Surrogate-model predictions for materials that may not exist:

We ran ML-r2SCAN+rVV10 on tetragonal Y3V2Te5Rh3 (space group P4/mmm) and found that its states at the Fermi level is 0.396 per eV per atom.
When cubic La2WCu (space group Fm-3m) is calculated with ML-DFT (r2SCAN), the Debye temperature is 196 K.
When tetragonal Li8N2Te (space group I41md) is calculated with ML-DFT (r2SCAN), the hole mass (in the ab plane) is 2.36 m_e.
We ran ML-DFT (r2SCAN) on orthorhombic Nb3Ru2Ir (space group Cmmm) and found that its absorption of a small sphere in water (700 to 1350 nm) is 5.01 μm²/μm³.
When tetragonal strontium dihydride (SrH2) (space group P42/m) is calculated with ML-DFT (r2SCAN), the Debye temperature is 375 K.
We ran ML-DFT (r2SCAN) on monoclinic ZnBe13S15 (space group Cm) and found that its mean phonon frequency is 375 cm-1.
We ran ML-DFT (r2SCAN) on monoclinic Y4Si2PO8Cl (space group P21/m) and found that its cohesive energy with spin-orbit coupling is 6.61 eV/atom.
When trigonal CaIr2O4 (space group P31m) is calculated with ML-hybrid DFT (HSE06), the birefringence is 0.607.
When In5Ag7 (space group Pmm2) is calculated with ML-DFT (r2SCAN), the resistivity times mean free path is 12.3 ×10⁻¹⁶ Ω m².
We ran ML-DFT (r2SCAN) on MnGeO (space group Imm2) and found that its vibrational free energy (298 K) is -8 meV/atom.
When orthorhombic Cs2AgVSe4 (space group Fddd) (at 300 K) is calculated with ML-r2SCAN+rVV10, the lattice thermal conductivity in 100 nm grains is 0.371 W/(m K).
When tetragonal Sc8NbCu3Ni3W (space group I4/m) is calculated with ML-DFT (r2SCAN), the magnetisation is 0.028 T.
When monoclinic C15Li16INO3 (space group P21) is calculated with ML-hybrid DFT (HSE06), the estimated least direct gap with spin-orbit coupling is 2.98 eV.
We ran ML-r2SCAN+rVV10 on cubic Cs2GePuBr6 (space group Fm-3m) and found that its distance to the next valence band of its spin is 0.365 eV.
When rhombohedral Zn2AlSc3O8 (space group R-3m) is calculated with ML-r2SCAN and HSE06, the total infrared intensity is 11837 km/mol.
We ran ML-DFT (r2SCAN) on monoclinic La8Ga2Ge (space group C2/m) and found that its interband ε2 (1 eV) is 45.8.